Crystal, Space group, System, Functional, Remark, Result
KPd2Se3, R-3m, -, ML-r²SCAN and r²SCAN+rVV10, -, static dielectric constant 12.9
Rb2HgPb, Cmcm, interstitial Pb, ML-HSE06, further charges may be stable, transition level above valence band (0/-1) 0.58 eV